Approximate values from a learned model for known or invented materials

At the ML-DFT (r2SCAN) level, a monoclinic Ba₂GaSnN(201) slab in P2₁/m shows an E_vac − E_F of 2.8 eV.

According to ML-DFT (r2SCAN), monoclinic Sc₁₄Al₂ZnGa₇Ru₁₅ in P2/c has a bulk modulus K of 148 GPa.

At the ML-hybrid DFT (HSE06) level, Rb replacing Ba in monoclinic BaSc₂Si₃O₁₀ in P2₁/m (remark: further charges may be stable) shows a (-/0) thermodynamic transition level above the valence band edge of 0.7 eV.

According to ML-r2SCAN+rVV10, InMo3Se3 in P63/m has a bulk modulus K of 45 GPa.

According to ML-HSE06 with spin–orbit coupling, Al0.0625Ga0.9375P/GaAs0.125P0.875 on GaP(001) (remark: this method failed a lab check) has a valence-band offset (Al₀.₀₆₂₅Ga₀.₉₃₇₅P minus GaAs₀.₁₂₅P₀.₈₇₅) of -0.1 eV.

At the ML-DFT (r2SCAN) level, VSr on amorphous Al₂O₃ (remark: a learned potential made the glass) shows a rigid work of separation of 2.4 J/m^2.

According to ML-r2SCAN+rVV10, the (10-11) surface of K3IBr2 in P-3m1 has an ionization potential (IP) of 5.7 eV.

At the ML-DFT (r2SCAN) level, triclinic SrBeAl₇Te₁₀Se₂ in P1̄ shows an electron effective mass m* of 0.7 m_0.

At the ML-DFT (r2SCAN) level, amorphous C77Ta20Co3 (remark: a learned potential made the glass; the modulus is about 15% above a fully relaxed glass's) shows a Young's modulus E of 187 GPa.

At the ML-DFT (r2SCAN) level, tetragonal LaSn₄PtRh₄Pb in P4/mmm shows an estimated bandgap energy of 0.0 eV.

At the ML-DFT (r2SCAN) level, the (311) surface of TaOs2Ga in Fm-3m shows an E_vac − E_F of 4.3 eV.

According to ML-DFT (r2SCAN), orthorhombic InGe₃N₅ in P2₁2₁2₁ has an electron effective mass m* of 0.22 m_0.

According to ML-r2SCAN on a learned potential's paths, Si migration by the interstitial mechanism in Ru7PtSi16 in Fm-3m (path: the easiest) has a migration energy of 1.3 eV.

According to ML-DFT (r2SCAN), Cd3Ta on amorphous HfO2 (remark: a learned potential made the glass; this method failed a lab check) has an effective gate work function φ_m,eff of 3.7 eV.

According to ML-DFT (r2SCAN), a dilute Zr solute in Ti in P63/mmc has a solution energy relative to the elemental solute of 0.3 eV.

At the ML-r2SCAN+rVV10 level, amorphous Si₁₄.₈Al₁₃B₉.₃O₆₃ (remark: a learned potential made the glass) shows an energy of formation from the elements of -2.9 eV atom⁻¹.